Read every value below as a machine-learned estimate of what the stated method would give, not as a calculation or measurement. Some random noise has been added.

Estimated r2SCAN | the Nb3Ge/Ge(110) interface with a single Ru interstitial (remark: an idealized interface) | segregation energy (minimum dopant energy over interface sites minus its energy within the semiconductor) | -3.3 eV
For the segregation energy (energy change on moving the dopant from inside the semiconductor to its most stable interface site) for C on a host lattice site in the interfacial region of Pd5In3/Si(111) (remark: an idealized interface), the estimated r2SCAN value is -0.54 eV.
For the Gd/SiGe(001) interface with Zn at an interstitial site (remark: an idealized interface), the interfacial segregation energy at the estimated r2SCAN level of theory is -2.1 eV.
The predicted interface segregation energy (lowest-energy interface site minus semiconductor bulk site) for the Ta_i defect at the junction of HfRu and Si(001) (remark: an idealized interface), using estimated r2SCAN, is -1.88 eV.
System: Na at an interstitial site at the buried interface of Hf-covered Si(110) (remark: an idealized interface); functional: estimated r2SCAN; segregation energy: about -1.42 eV.
According to estimated r2SCAN, the interfacial segregation energy (energy at the preferred interface site, taking the semiconductor interior as zero) for the Zr interstitial at the Si(001) face beneath a layer of Ca5Ge3 (remark: an idealized interface) equals about -1.6 eV.
In the estimated r2SCAN description of an extra Ni atom between lattice sites at the buried interface of Pd2Ge-covered Ge(111) (remark: an idealized interface), the dopant segregation energy (best interface site relative to the semiconductor interior, negative if the interface is preferred) is -1.62 eV.
When the Ag_i defect at the buried interface of Yb3Ge5-covered SiGe(001) (remark: an idealized interface) is treated with estimated r2SCAN, the solute segregation energy (energy with the dopant at its preferred interface site less that with it in the semiconductor) is about -2.1 eV.
Here the best-site segregation energy for an interstitial Li atom at the interface that Si(001) forms with Ti (hcp) (remark: an idealized interface) is given by estimated r2SCAN as -0.43 eV.
For the best-site segregation energy (interface minus semiconductor interior) of one Cl atom in an interstitial position at the buried interface of Co-covered Si(001) (remark: an idealized interface), estimated r2SCAN yields -3.3 eV.
The predicted bulk-to-interface segregation energy for a single Zn interstitial at the Ir/Si(110) interface (remark: an idealized interface), using estimated r2SCAN, is about -2.30 eV.
For the segregation energy per atom (most stable interface position minus a position inside the semiconductor) of Ca on Si(110) with P on a host lattice site at the interface (remark: an idealized interface), estimated r2SCAN yields -1.0 eV.
